A fitted model's guesses for possibly hypothetical materials:

compound & symmetry & system & theory & remark & result \\
\hline
PdCu5Au6 & Immm & - & ML-DFT (r2SCAN) & - & room-temperature resistivity 3.58 μΩ-cm \\
glassy Ta0.11B0.55P0.34 & - & - & ML-DFT (r2SCAN) & a learned potential made the glass; the modulus is about 15% above a fully relaxed glass's & modulus of elasticity in tension 155 GPa \\
WSe2(0001) with a Rb2S(111) overlayer & - & - & ML-r²SCAN+rVV10 with HSE06 band edges & - & valence-band edge of Rb2S above that of WSe2 0.61 eV \\
CsPCl3 & P6_3/mmc & - & ML-hybrid DFT (HSE06) & - & optical dielectric constant 3.21 \\
amorphous Ti56Zn22La13Bi9 oxide & - & - & ML-r²SCAN+rVV10 & a learned potential made the glass & modulus of elasticity in tension 103 GPa \\
Fe(110) on SrO-ended SrTiO3(001) (cubic perovskite structure) & - & - & ML-r²SCAN+rVV10 with HSE06 band edges & - & Schottky barrier to the conduction band 0.27 eV \\
Ca2TiSi2P2Pt3 & P-4m2 & - & ML-DFT (r2SCAN) & - & bulk modulus B0 126 GPa \\
amorphous Sn38In37Se25 & - & - & ML-r²SCAN+rVV10 & a learned potential made the glass & mass density (ρ) 6.06 g/cc \\
GeP3 & R-3m & - & ML-DFT (PBEsol) & - & bulk modulus B0 57 GPa \\
YSi42B18C9 & P1 & neutral B vacancy, B-rich & ML-DFT (r2SCAN) & - & E_f 1.94 eV \\
(001)-oriented AlOF surface & Pbca & - & ML-r²SCAN+rVV10 & - & IP 8.52 eV \\
Sc3O3(PO4) & R3m & - & ML-DFT (r2SCAN) & - & formation energy -3.43 eV atom⁻¹ \\
PbHf2O6 & Pbcn & - & ML-hybrid DFT (HSE06) & - & predicted bandgap energy 3.63 eV \\
Sr9ZnO10 & C2/m & - & ML-hybrid DFT (HSE06) & - & predicted bandgap energy 4.53 eV \\
BaLaCuOsO6 & P1 & - & ML-DFT (r2SCAN) & - & predicted bandgap energy 0.61 eV \\
Y4NiAl3 & P4/mmm & - & ML-DFT (r2SCAN) & - & predicted bandgap energy 0.00 eV \\